Pnma Pd3B(001) on P42/mnm SnO2(110) was studied in ML-r2SCAN+rVV10 (remark: this method failed a lab check), where its work per unit area to separate the interface into two free surfaces equals 1.8 J m-2.
a film of BaO (100) on TiSi₂ (010) (Fddd) was studied in ML-r2SCAN+rVV10 (remark: this method failed a lab check), where its work per unit area to separate the interface into two free surfaces equals 1.2 J m-2.
Within ML-r2SCAN+rVV10, a film of K₂S (111) on cubic HfO₂ (111) (remark: this method failed a lab check) is found to have a work per unit area to separate the interface into two free surfaces of 0.2 J m-2.
a film of Se (101̄0) on Mg₃BN₃ (101̄0) was studied in ML-r2SCAN+rVV10 (remark: this method failed a lab check), where its work per unit area to separate the interface into two free surfaces equals 0.7 J m-2.
Within ML-r2SCAN+rVV10, a film of MoSe₂ (0001) on tetragonal BaTiO₃ (110), lattice match 2 (remark: this method failed a lab check) is found to have a work per unit area to separate the interface into two free surfaces of 0.3 J m-2.
a film of t-ZrO₂ (101) on Cu₂O (111) was studied in ML-r2SCAN+rVV10 (remark: this method failed a lab check), where its work per unit area to separate the interface into two free surfaces equals 1.5 J m-2.
a film of Zr (101̄0) on TiAl₃ (101) was studied in ML-r2SCAN+rVV10 (remark: this method failed a lab check), where its work per unit area to separate the interface into two free surfaces equals 3.8 J m-2.
Within ML-r2SCAN+rVV10, R-3m RbHoSe2(0001) on R-3m NaErS2(10-14) (remark: this method failed a lab check) is found to have a work per unit area to separate the interface into two free surfaces of 0.2 J m-2.